Estimated by a model fitted to DFT

rock-salt MgO, Co interstitial immediately neighbouring one N atom in place of a host O atom
functional: ML-predicted HSE06
remark: shallow levels aren't counted
thermodynamic charge transition level (+1/0) from the valence band: 3.88 eV

α-quartz SiO2, substitutional P on the Si site with an extra K atom between lattice sites as its nearest neighbour
functional: surrogate HSE06
remark: shallow levels aren't counted
+2/0 ionization level above the VBM: 4.36 eV

α-Al2O3, As on Al's site next to Ge on Al's site
functional: estimated HSE06
remark: shallow levels aren't counted
ε(+1/-1) referenced to the valence band edge: 5.4 eV

4H-SiC in P63mc, Ag on C's site next to C on Si's site
functional: ML-HSE06
remark: shallow levels aren't counted
position of the +1/0 level above the VBM: 0.96 eV

2H-WSe2 in P63/mmc, interstitial Fe next to interstitial Li
functional: surrogate HSE06
remark: shallow levels aren't counted
energy of the +2/+1 transition above the valence band top: 0.89 eV

crystalline InGaZnO4, with Ga and Zn ordered in rows, La on Zn's site next to interstitial O
functional: surrogate HSE06
remark: shallow levels aren't counted
(+1/-1) level measured from the valence band maximum: 2.06 eV

wurtzite ZnO, substitutional P on the Zn site immediately neighbouring Cu substituting for Zn
functional: ML-HSE06
remark: shallow levels aren't counted
transition level above valence band (+2/+1): 1.89 eV

beta-Ga2O3 in C2/m, C substituting for Ga next to a Ga interstitial
functional: estimated HSE06
remark: shallow levels aren't counted
+2/+1 charge-state transition energy above the VBM: 3.82 eV

wurtzite AlN, Ge on Al's site next to interstitial Na
functional: estimated HSE06
remark: shallow levels aren't counted
transition level above valence band (-1/-2): 5.54 eV

polar orthorhombic HfO2, one Te atom in place of a host O atom with a single Se atom replacing O as its nearest neighbour
functional: ML-HSE06
remark: shallow levels aren't counted
-2/-3 ionization level above the VBM: 5.99 eV

cubic GaAs, Mn_Ga-Sc_Ga pair
functional: surrogate HSE06
remark: shallow levels aren't counted
transition level above valence band (0/-1): 0.38 eV

zinc-blende InP, F on the P site next to a Na_i interstitial
functional: ML-estimated HSE06
remark: shallow levels aren't counted
ε(+3/+1) − E_V: 0.49 eV

anatase TiO2 in I41/amd, nearest-neighbor pair of Nb replacing a Ti atom and a Lu_Ti substitution
functional: estimated HSE06
remark: shallow levels aren't counted
thermodynamic +1/0 level above the valence band: 0.86 eV

hexagonal La2O3 in P-3m1, first-neighbour pair formed by Li at an interstitial site and the O monovacancy
functional: estimated HSE06
remark: shallow levels aren't counted
thermodynamic -2/-3 level above the valence band: 5.28 eV

hexagonal BN, N at a site normally held by B and As on the N sublattice on neighbouring sites
functional: ML-predicted HSE06
remark: shallow levels aren't counted
transition level above valence band (0/-1): 4.4 eV

tetragonal rutile SnO2, nearest-neighbor pair of interstitial N and Si on the Sn site
functional: surrogate HSE06
remark: shallow levels aren't counted
+3/+2 level, VBM-referenced: 0.65 eV

diamond cubic Si in Fd-3m, interstitial Co atom with an interstitial K atom as its nearest neighbour
functional: ML-HSE06
remark: shallow levels aren't counted
energy of the +1/0 transition above the valence band top: 1.06 eV

wurtzite GaN, interstitial Cr next to interstitial Ni
functional: surrogate HSE06
remark: shallow levels aren't counted
position of the +4/+3 level above the VBM: 0.07 eV

CuAu-I ordered InGaAs2, one O atom in an interstitial position as a nearest neighbour of the Li-on-Ga substitution, an ordered alloy
functional: ML-estimated HSE06
remark: shallow levels aren't counted
transition level above valence band (-1/-2): 0.38 eV

zircon, ZrSiO4, vacant O site and Li substituting for Si on neighbouring sites
functional: ML-predicted HSE06
remark: shallow levels aren't counted
thermodynamic +3/+2 level above the valence band: 0.22 eV